Surrogate-model predictions

| Compound | Space group | Case | Method | Remark | Charge-state transition level (+1/0) under the CBM [eV] |
|---|---|---|---|---|---|
| 4H-SiC | P63mc | interstitial Co next to interstitial H | estimated HSE | shallow levels aren't counted | 1.8 |